Formula  Space group  Theory  Result
YCrSi2O8  P-1  ML-r2SCAN+U  Pugh ratio (K/G) 1.71
Ti3Rh2Al  Cmmm  ML-r2SCAN meta-GGA  volume-specific absorption cross-section σ_abs/V of a small sphere in H₂O (700–1350 nm) 4.50 μm²/μm³